According to ML-r2SCAN with HSE06 band edges, Mo$_3$Os on 4H-SiC(0001) (remark: this method failed a lab check) has a barrier height Φ$_{Bn}$ of 1.17 eV.
According to ML-r2SCAN+rVV10, a Sn$_2$AsSe$_4$(001) slab (#9) has a surface energy γ of 0.26 J/m2.
At the ML-r2SCAN level, Mg$_2$MnZn$_2$FeAg$_2$ (#160) shows a bulk modulus B$_0$ of 82 GPa.
According to ML-r2SCAN+rVV10, a Na(110)/MoSi$_2$(101) (molybdenum disilicide type) stack (remark: this method failed a lab check) has a reversible work per unit area to separate the interface into two free surfaces of 1.51 J/m2.
According to ML-r2SCAN, a CsErMgSe$_3$(010) slab (#63) (remark: 4f levels left out) has an ionization potential (IP) of 3.29 eV.
According to ML-r2SCAN+rVV10 with HSE06 band edges, ML MoSi$_2$N$_4$ on a Cd(0001) electrode (remark: this method failed a lab check) has a barrier height Φ$_{Bn}$ of 0.08 eV.
According to ML-r2SCAN with HSE06 band edges, Lu on O's site in Hf3SiO8 (I-42m) (remark: further charges may be stable) has a transition level ε(+1/0) measured from the VBM of 4.75 eV.
At the ML-r2SCAN level, Na$_2$Ca$_2$RuH$_8$ (#55) (remark: without LO-TO splitting) shows a highest phonon wavenumber at q = 0 (without LO–TO splitting) of 1810 cm^-1.